Approximate values: calculated results with some random noise added.

The approximate r²SCAN+rVV10 with HSE06 band edges prediction for the E_c(film) - E_c(substrate) of the Gd₃BiO₃(100) (C2/m)/GaAs(110) (F4̄3m) interface (remark: 4f levels left out) is about 0.30 eV.
At the approximate r²SCAN level, the binding energy of the complex (positive means attraction) for (C_O–W_Hf)•••• formed from C_O••• + W_Hf• for the (C_O + W_Hf) complex in baddeleyite-type HfO₂ (remark: the host may rearrange around C_O–W_Hf(+4); C_O–W_Hf can rearrange into a lower defect) is about 0.2 eV.
Note that the approximate HSE ΔE for impurity transfer (bulk Si → bulk Si₀.₇₅Ge₀.₂₅) for Mg in place of Ge or Si at the interface of Si0.75Ge0.25 on Si(001) (1.69×10¹⁴ per cm²) (remark: the alloy is an ordered stand-in) is about -0.4 eV.
Evaluating the upper-bound migration barrier for 3D percolation for migration of the S interstitial in α-quartz SiO₂ (No. 154, q = -2) with approximate r²SCAN gives about 0.6 eV.
Estimated E_seg (bulk → site) for substitutional B on Si site 11 (7 Ti and 2 Si neighbors) in the film of the amorphous Ti₀.₅₀Si₀.₅₀/Si contact (sample 7) (approximate HSE06+SOC): -0.49 eV.
For vacancy-mediated Ni diffusion on the W sublattice in bcc W (No. 229), we find the approximate r²SCAN E_form(vacancy) to be about 4.0 eV.
Next is a Σ19(331) rhodium grain boundary containing an interstitial oxygen impurity at site 1, where approximate r²SCAN (VASP, on a learned potential's structure, cutoff ev: 450, mesh ang: 32, semicore: True) puts the segregation energy normalised per defect at about -1.93 eV.
